formula	space group	system	functional	remark	result
TcSO6Cl	#14	-	ML-r²SCAN+rVV10	-	electron effective mass 16.9 mₑ
Na(110) bonded to B-terminated MgB2(0001)	-	-	ML-r²SCAN+rVV10	this method failed a lab check	separation work 2.27 J m⁻²
interface of Ca0.5Pb0.5ZrO3 with SrSn0.5Ti0.5O3 on a (001) SrTiO3 substrate	-	-	an ML model of a dielectric-dependent hybrid+SOC	this method failed a lab check	valence band discontinuity ΔEv (positive if higher in the first layer) 1.54 eV
Bi2Si2O7	#12	vanadium dopant on a Bi site	ML-HSE06	further charges may be stable	ε(0/-) − Ev 2.54 eV
Zr16PbNb8Ta7	#2	-	ML-r²SCAN	-	modulus of elasticity in shear 35.9 GPa
ZnAl2Sc2MgO8	#3	-	ML-HSE06	-	estimated E_gap 5.69 eV
amorphous B76C24 (2.347 g/cm3)	-	-	ML-r²SCAN+rVV10	a learned potential made the glass	E 335 GPa
amorphous SiO2-MgO (molar ratio 55:45)	-	-	ML-r²SCAN	a learned potential made the glass	formation energy per atom -2.93 eV per atom
amorphous CaO-Al2O3-HfO2 (molar ratio 64.8:13.6:21.6)	-	-	ML-r²SCAN+rVV10	a learned potential made the glass	density 4.30 g/cc
Al4Zr3C6	#166	-	ML-r²SCAN	-	average linear thermal expansivity at T = 300 K 6.1 ppm/K
RbFr3Te2	#115	-	ML-r²SCAN	-	high-frequency dielectric constant ε∞ (r2SCAN) 3.68
K2Hf3N4	Pa-3	-	ML-r²SCAN	-	compression modulus 90 GPa
RbCl(100)/ScGaSb2(010) (Pmc2_1) [wurtzite (10-10)] interface	-	-	ML-r²SCAN+rVV10 with HSE06 band edges	-	valence band discontinuity ΔEv (positive if higher in the film) -4.43 eV
SiC(111)B (F-43m)/BaHI(001) interface	-	-	ML-r²SCAN+rVV10 with HSE06 band edges	-	valence band discontinuity ΔEv (positive if higher in the film) 0.44 eV
Rh3Pd8Ir4Co	#99	-	ML-r²SCAN	-	ΔEf 0.05 eV per atom
a-Ga0.9Dy0.1O1.5/1L WS2 heterojunction	-	-	ML-r²SCAN with hybrid band edges	a learned potential made the glass; this method failed a lab check; 4f levels left out	conduction-band offset ΔEc (barrier for electrons) 0.10 eV
Cs2OHI	#62	-	ML-r²SCAN+rVV10	-	ΔEf -1.60 eV per atom
SiSe2(010)/GdInO3(10-10) interface	-	-	ML-r²SCAN+rVV10 with HSE06 band edges	4f levels left out	valence band discontinuity ΔEv (positive if higher in the film) -0.25 eV
interface of Cd0.75Mg0.25S0.4375Se0.5625 with AlAsP (P fraction 0.1875) on a (001) InP substrate	-	-	ML-HSE06+SOC	this method failed a lab check	valence band discontinuity ΔEv (positive if higher in the first layer) -0.90 eV
Ca6Si3AgIr2	#139	-	ML-r²SCAN	-	ΔEf -0.58 eV per atom
Li2KCsO2	#129	-	ML-r²SCAN	-	ΔEf -1.52 eV per atom
Ag2Te3O8	#19	-	ML-r²SCAN	-	ΔEf -0.83 eV per atom
CuSi3	#221	-	ML-r²SCAN	-	modulus of elasticity in shear 33.1 GPa
interface of β-(Al0.625Ga0.375)2O3 with β-(Al0.25Ga0.75)2O3 on a (−201) β-Al0.5In0.25Ga1.25O3 substrate	-	-	an ML model of a dielectric-dependent hybrid+SOC	this method failed a lab check	conduction band discontinuity ΔEc (positive if higher in the second layer) -0.68 eV
amorphous Si0.77Sc0.19Ti0.04O1.39N0.35	-	-	an ML model of a learned potential	-	density 2.66 g/cc
(010)-oriented CaMg2Te3 surface	#9	from the bulk band edges	ML-HSE06	-	ionization energy 6.11 eV
Al4Ga4Ag	#164	-	ML-r²SCAN	-	ΔEf 0.08 eV per atom
P4/nmm SrHBr(001) on P-6m2 MoP(0001)	-	-	ML-r²SCAN+rVV10	this method failed a lab check	ideal work of separation (W_sep) 1.01 J m⁻²
1L SnS supported on Y(10-10)	-	-	ML-r²SCAN+rVV10 with HSE06 band edges	this method failed a lab check	n-SBH 0.84 eV
PbBiHfO4Cl	P21/c	-	ML-r²SCAN+rVV10, without spin-orbit coupling, over all directions	-	electron effective mass 0.44 mₑ
Pt(111) on NbB(010) (CrB structure)	-	-	ML-r²SCAN+rVV10	this method failed a lab check	separation work 5.31 J m⁻²
GaZr/a-SiO2 interface	-	-	ML-r²SCAN	a learned potential made the glass; this method failed a lab check	gate electrode EWF 4.00 eV